According to ML-r²SCAN+rVV10 with HSE06 band edges, P4/nmm LaCuOSe(100) on R-3m TlBiS2(10-14) has a VBO (LaCuOSe relative to TlBiS<sub>2</sub>) of 0.06 eV.

At the ML-r²SCAN+rVV10 with HSE06 band edges level, a SrMoO<sub>4</sub>(001) (I4<sub>1</sub>/a)/AlInP<sub>2</sub>(100) (P-4m2) [zincblende (110)] stack, coincidence cell 4 shows a VBO (SrMoO<sub>4</sub> relative to AlInP<sub>2</sub>) of -3.59 eV.

At the ML-r²SCAN+rVV10 with HSE06 band edges level, a NaBr(100) (Fm-3m)/Cu<sub>2</sub>ZnGeSe<sub>4</sub>(001) (I-42m) stack shows a VBO (NaBr relative to Cu<sub>2</sub>ZnGeSe<sub>4</sub>) of -2.45 eV.

According to ML-r²SCAN+rVV10 with HSE06 band edges, a Cu<sub>2</sub>HgSiSe<sub>4</sub>(010) (Pmn2<sub>1</sub>)/La<sub>3</sub>TaO<sub>7</sub>(110) (Cmcm) stack has a VBO (Cu<sub>2</sub>HgSiSe<sub>4</sub> relative to La<sub>3</sub>TaO<sub>7</sub>) of 1.22 eV.

According to ML-r²SCAN+rVV10 with HSE06 band edges, a SrCl<sub>2</sub>(110) (Fm-3m)/HoN(100) (Fm-3m) stack (remark: 4f levels left out) has a VBO (SrCl<sub>2</sub> relative to HoN) of -3.58 eV.

At the ML-r²SCAN+rVV10 with HSE06 band edges level, a RbF(100) (Fm-3m)/LuNiSb(100) (F-43m) stack, coincidence cell 4 shows a VBO (RbF relative to LuNiSb) of -6.58 eV.

According to ML-r²SCAN+rVV10 with HSE06 band edges, P212121 BaSiO3(001) on F-43m ZnS(100), fit 2 has a VBO (BaSiO<sub>3</sub> relative to ZnS) of -1.97 eV.

According to ML-r²SCAN+rVV10 with HSE06 band edges, a Zn<sub>2</sub>SnO<sub>4</sub>(001) (Imma) [spinel (100)]/Y<sub>2</sub>MoO<sub>6</sub>(010) (C2/c) stack has a VBO (Zn<sub>2</sub>SnO<sub>4</sub> relative to Y<sub>2</sub>MoO<sub>6</sub>) of 0.30 eV.

At the ML-r²SCAN+rVV10 with HSE06 band edges level, C2/m BiSe2(100) on R-3m RbHoSe2(0001) (remark: 4f levels left out) shows a VBO (BiSe<sub>2</sub> relative to RbHoSe<sub>2</sub>) of -0.76 eV.

According to ML-r²SCAN+rVV10 with HSE06 band edges, a BaTiO<sub>3</sub>(100) (P4mm)/ScAlO<sub>3</sub>(001) (Pnma) stack has a VBO (BaTiO<sub>3</sub> relative to ScAlO<sub>3</sub>) of 0.25 eV.

According to ML-r²SCAN+rVV10 with HSE06 band edges, Pna21 ZnSiN2(010) on F-43m SiGe(110) has a VBO (ZnSiN<sub>2</sub> relative to SiGe) of -2.61 eV.

At the ML-r²SCAN+rVV10 with HSE06 band edges level, a CaIn<sub>2</sub>P<sub>2</sub>(10-10) (P6<sub>3</sub>/mmc)/ThS<sub>2</sub>(011) (Pnma) stack shows a VBO (CaIn<sub>2</sub>P<sub>2</sub> relative to ThS<sub>2</sub>) of 1.96 eV.